Estimates, from a fitted model

Table. ML-estimated enthalpy of formation [eV/atom].
calcium chromium nitride Ca$_{6}$CrN$_{5}$: -1.05
Cs3P5O9: -2.22
Cu$_{2}$O$_{4}$Si: -1.79
cobalt telluride Co$_{2}$Te$_{3}$: -0.20
indium(II) bromide (InBr$_{2}$): -0.94
BiBe intermetallic: 0.14
sodium magnesium oxide Na$_{2}$MgO$_{2}$: -2.12
ClGa$_{2}$LiO$_{3}$: -2.18